Values estimated by a neural network (not simulated directly)

A (110)-oriented surface of GaSb (gallium(III) antimonide) in F-43m was studied in ML-r2SCAN+rVV10, where its γ_surf equals 0.68 J/m^2.
Within ML-r2SCAN+U, Rb2W3O3F12 in Cm is found to have an effective mass of electrons of 8.5 m0.
Within an ML model of a dielectric-dependent hybrid + spin-orbit coupling, a β-Ga2O3/β-(Al0.625Ga0.375)2O3 heterostructure (substrate: β-Al0.5Ga1.5O3(−201)) (remark: this method failed a lab check) is found to have a valence band lineup (β-Ga2O3 measured from β-Al1.25Ga0.75O3) of 0.30 eV.
Within ML-r2SCAN, Pd/Ag site exchange in LaPdAg4 in F-43m (charge: 0) is found to have a swap energy ΔE_swap for two nearby atoms of 0.11 eV.
C6Br6 in P21/c was studied in ML-r2SCAN+rVV10, where its E_form equals 0.14 eV/atom.
Ru (0001) deposited on YPO4 (100) (zircon type) was studied in ML-r2SCAN+rVV10 with HSE06 band edges, where its Φ_Bn equals 3.72 eV.
an AlGaAs (Al content 87.5%)/InAlP (In content 37.5%) heterostructure (substrate: GaP(110)) was studied in ML-HSE06 + spin-orbit coupling (remark: this method failed a lab check), where its conduction band lineup (In0.375Al0.625P measured from Al0.875Ga0.125As) equals -0.03 eV.
Ta7Nb5 in Immm was studied in ML-r2SCAN, where its E_form equals 0.01 eV/atom.
Within ML-HSE06, RbGaAl2Sb2Se2 in P-4m2 is found to have a predicted band gap E_g of 1.40 eV.
Within ML-r2SCAN, the Ni4B3/Ga2AsP (110) interface is found to have an interfacial energy γ of 1.19 J/m^2.
amorphous SiO2/HfO2 with an oxide layer of 50% Ba and 50% Nd was studied in ML-r2SCAN (remark: a learned potential made the glass; this method failed a lab check; the HfO2 is largely crystalline), where its gate threshold voltage shift equals -1.039 V.
Within ML-PBEsol + spin-orbit coupling, Cu3Sn in P63/mmc is found to have an intrinsic resistivity at 300 K of 7.1 μΩ-cm.
Within ML-r2SCAN, a (0001)-oriented surface of SnSi5 in P-3m1 is found to have an adsorption energy E_ads of F at the r2SCAN level of -1.23 eV.
Within ML-r2SCAN, Pd8Ca2As in C2/m is found to have a shear modulus of 30.9 GPa.
CaPtAl4Si2 in R-3m was studied in ML-r2SCAN, where its shear modulus equals 51 GPa.
Sc3Ir4Al in I4/mmm was studied in ML-r2SCAN, where its Drude plasma frequency equals 2.18 eV.
La8Cu3PtO16 in Cc was studied in ML-r2SCAN, where its effective mass of electrons equals 11.0 m0.
a Na0.5Ag0.5NbO3/CaSnO3 heterostructure (substrate: KTaO3(001)) was studied in an ML model of a dielectric-dependent hybrid + spin-orbit coupling (remark: this method failed a lab check), where its conduction band lineup (CaSnO3 measured from Na0.5Ag0.5NbO3) equals 0.92 eV.
TaCoNiGa in F-43m was studied in ML-r2SCAN, where its predicted band gap E_g equals 0.00 eV.
Within ML-PBEsol, CaMgGa3 in I-4m2 is found to have a shear modulus of 39.1 GPa.
Within ML-r2SCAN, Fe2CO in P-4m2 is found to have an incompressibility of 145 GPa.
Ta8Cr16In4GaGe3 in P4/mmm was studied in ML-HSE06, where its predicted band gap E_g equals 0.00 eV.
Within ML-r2SCAN+rVV10 with HSE06 band edges, orthorhombic Ag2GeS3 (100) covered by orthorhombic LaLuO3 (100) is found to have a valence band lineup (LaLuO3 measured from Ag2GeS3) of -1.07 eV.
Cs3Mg2P5O16 in Cm was studied in ML-r2SCAN, where its effective mass of electrons equals 0.49 m0.
Within ML-r2SCAN, a (01-12)-oriented surface of Sc4CuGa3 in R-3m is found to have a work function Φ of 3.51 eV.
Within ML-r2SCAN, Ta3Ti on amorphous ZrO2 (remark: a learned potential made the glass) is found to have an unrelaxed work of separation of 4.03 J/m^2.
Within ML-HSEsol, Ba2Cd2OSe3 in C2 is found to have an electronic contribution to the dielectric constant of 5.30.
Within ML-r2SCAN, GdCd2Ge2Bi3S11 in P-1 is found to have an ε(0) of 23.9.
amorphous Si93Ni7 oxynitride with 18% N was studied in ML-r2SCAN+rVV10 (remark: a learned potential made the glass), where its mass density ρ_m equals 2.50 g cm⁻³.
Within ML-r2SCAN, Ba4AuZn2 in Cmcm is found to have an E_form of -0.30 eV/atom.
KAlPtO4 in Pna21 was studied in ML-r2SCAN, where its effective mass of electrons equals 4.2 m0.
Within ML-r2SCAN, CaTaCu in P-3m1 is found to have a predicted band gap E_g of 0.00 eV.